Zr<sub>2</sub>RuO<sub>6</sub> (P1, #1), neutral O monovacancy (VO), O-rich
functional: ML-GGA-PBEsol
formation energy: 3.65 eV

Ra<sub>3</sub>SnO (Pm-3m, #221), neutral Sn monovacancy (VSn), Sn-rich
functional: ML-r2SCAN+rVV10
formation energy: 3.27 eV

CsBi<sub>4</sub>Se<sub>7</sub> (C2/m, #12), neutral Se monovacancy (VSe), Se-rich
functional: ML-r2SCAN meta-GGA
formation energy: 0.66 eV

K<sub>4</sub>FeTe<sub>3</sub> (P-6m2, #187), neutral Fe monovacancy (VFe), Fe-rich
functional: ML-r2SCAN+rVV10
formation energy: 0.53 eV